These calculated values have been blurred a little, so none is exact.

Q: What is the approximate r2SCAN lowest energy found relative to the nearest pair (charge -2, 4.56 Å apart) for the Sr_{Zr}–Ti_{Zr} complex in m-ZrO2? A: about 0.25 eV.
The segregation energy from the bulk obtained with approximate HSE06 with spin–orbit coupling for a-Ti0.50Si0.50/Si (contact sample 20, dopant: Se_Si, plane 1, site 1, NN: 4 Si) is about -1.3 eV.
When Sn for Si in plane 2 (site 3, with 2 Zr and 4 Si as neighbours) at a contact of amorphous Zr0.50Si0.50 on Si, sample 2 is treated with approximate r²SCAN (VASP, relaxed, spin orbit: False), the segregation energy from the bulk is about -0.10 eV.
Approximate HSE06 puts the migration barrier (in all three dimensions) for interstitial gallium (Ga_{i}) diffusion in InP (F-43m, zinc-blende, 3+ charge state) at 0.9 eV.
Next is N on O's site next to Si on La's site in hexagonal La2O3 (P-3m1) (remark: N_O–Si_La(+6) may not be converged; the host may rearrange around N_O(+5); N_O(+5) may not be converged), where approximate HSE06 puts the binding energy (positive if they attract) (N_O(+5) + Si_La(+1) → N_O–Si_La(+6)) at 1.27 eV.
Method: approximate r2SCAN; property: free energy of segregation to grain boundaries; structure: potassium in cobalt at 400 K; value: about -2.62 eV.
We consider the Ge/Si0.25Ge0.75(001) heterojunction with Cl incorporated interstitially at the interface (1.59×10¹⁴ per cm²) (remark: another sort of site lies lower; the alloy is an ordered stand-in), for which the approximate r2SCAN energy relative to the main interface site (as an interstitial, in the interior of Si0.25Ge0.75) is 0.1 eV.
In this work, the binding energy (positive if they attract) (Mg_Si(-1) + P_Si(+1) → Mg_Si–P_Si(0)) for the Mg_{Si}–P_{Si} complex in β-Si3N4 (P6_3/m) at the approximate HSE06 level is 0.70 eV.
The approximate dielectric-dependent hybrid with spin–orbit coupling number for the hole barrier from the first layer into the second of KxAg1−xSbO3 (x = 0.5)/CaSnO3 (substrate: SrTiO3(001)) is about 1.15 eV.
The approximate r2SCAN prediction for the segregation energy (from the interior of Al0.25Ga0.75As) of silicon sitting on aluminum or gallium sites where the Al0.25Ga0.75As layer meets the underlying GaAs(001) (1.56×10¹⁴ per cm²) is about -0.06 eV.
Based on approximate HSE06, the binding energy (positive if they attract) (O_N(-1) + Zr_Al(0) → O_N–Zr_Al(-1)) for the O_{N}–Zr_{Al} complex in 2H-AlN is estimated at about 1.7 eV.
Property: unrelaxed work of separation; system: the HfO2–Cd3Co interface (remark: a learned potential made the glass); approximate r2SCAN value: 0.65 J/m².
